Machine-learning estimates, not calculations

ML-predicted r2SCAN+rVV10 run on Ga2AsP(112) (P-4m2) [zincblende (110)] on top of FeS2(100) (Pa-3) finished: work of separation = 0.9 J/m²
ML-predicted r2SCAN+rVV10 run on P42/mmc PtS(101) on Cmcm SnSe(010) finished: work of separation = 0.7 J/m²
ML-predicted r2SCAN+rVV10 run on Pd3Sn(111) (Pm-3m) on top of Ti3Ge(101) (I-4) finished: work of separation = 3.4 J/m²
ML-predicted r2SCAN+rVV10 run on SrNb4O6(001) (P4/mmm) on top of MgSb2O6(100) (P42/mnm) (remark: this method failed a lab check: work of separation) finished: work of separation = 2.1 J/m²